At the ML-HSE06 + SOC level, the InGaAs (In fraction 0.875)/Cd₀.₀₆₂₅Mg₀.₉₃₇₅Se₀.₉₃₇₅Te₀.₀₆₂₅ interface, (110) orientation, at the in-plane lattice constant of InP (remark: this method failed a lab check) shows an electron barrier from the first layer into the second of 1.05 eV.